{"formula": "Sc3Ni2Zn3", "sg": "No. 189", "xc": "ML-r2SCAN", "single-crystal elastic constant C12 [GPa]": 77}
{"formula": "6H-perovskite Ba3MgRu2O9", "xc": "ML-r2SCAN+U and PBEsol+U", "sub-bandgap reflectance": 0.182}
{"formula": "MnCu12Zn3", "sg": "No. 123", "xc": "ML-r2SCAN", "cohesive energy per atom [eV atom⁻¹]": 3.43}
{"formula": "Hf5Ga3 on Si(110)", "xc": "ML-r2SCAN with HSE06 band edges", "remark": "this method failed a lab check", "p-type barrier height [eV]": 0.77}